Output of a DFT surrogate for known or invented materials (not first-principles results).

cubic MgZn3Se4 (P-43m, #215), Se interstitial, defect formation energy minimized over growth conditions | ML-r2SCAN+rVV10 with HSE06 band edges (remark: further charges may be stable) | formation energy with Fermi level in mid gap 1.92 eV
tetragonal MgBeSe2 (I-42d, #122), Li dopant on a Mg site, defect formation energy minimized over growth conditions | ML-r2SCAN with HSE06 band edges (remark: further charges may be stable) | formation energy with Fermi level in mid gap -0.23 eV
hexagonal Sm3CuSnS7 (P63, #173), Sm-on-S antisite defect, defect formation energy minimized over growth conditions | ML-r2SCAN+rVV10 with HSE06 band edges (remark: further charges may be stable) | formation energy with Fermi level in mid gap 3.62 eV
Cu2InSiSe3S (Cm), P on S's site, in the growth that favours it most | ML-r2SCAN with HSE06 band edges (remark: further charges may be stable) | formation energy with Fermi level in mid gap 0.72 eV
rhombohedral Bi3ScO6 (R-3, #148), Sn dopant on a Bi site, defect formation energy minimized over growth conditions | ML-r2SCAN with HSE06 band edges (remark: further charges may be stable) | formation energy with Fermi level in mid gap 0.95 eV
monoclinic MgCaO2 (Cm, #8), Ca interstitial, defect formation energy minimized over growth conditions | ML-r2SCAN with HSE06 band edges (remark: further charges may be stable) | formation energy with Fermi level in mid gap 2.11 eV
Mg3Zr2O7 (I4/mmm), Ni on Mg's site, in the growth that favours it most | ML-r2SCAN with HSE06 band edges (remark: further charges may be stable) | formation energy with Fermi level in mid gap 0.35 eV
monoclinic Ba4Bi2P (C2/m, #12), Ca dopant on a Ba site | an ML model of the study of a defect (r2SCAN, against HSE06's band edges) (remark: further charges may be stable) | defect's formation energy in mid-gap, under the growth that favours it 0.32 eV
La2Zr2O7 (Fd-3m), interstitial H, in the growth that favours it most | ML-r2SCAN with HSE06 band edges (remark: further charges may be stable) | formation energy with Fermi level in mid gap 0.83 eV
Mg2GeSe4 (Pnma), Au on Ge's site, in the growth that favours it most | ML-r2SCAN with HSE06 band edges (remark: further charges may be stable) | formation energy with Fermi level in mid gap 1.70 eV
hexagonal GeC (germanium carbide) (P63mc, #186), interstitial Ni | an ML model of the study of a defect (r2SCAN, against HSE06's band edges) (remark: further charges may be stable) | defect's formation energy in mid-gap, under the growth that favours it 4.80 eV
monoclinic BiIn3S4 (Cc, #9), In-on-Bi antisite defect, defect formation energy minimized over growth conditions | ML-r2SCAN+rVV10 with HSE06 band edges (remark: further charges may be stable) | formation energy with Fermi level in mid gap -0.57 eV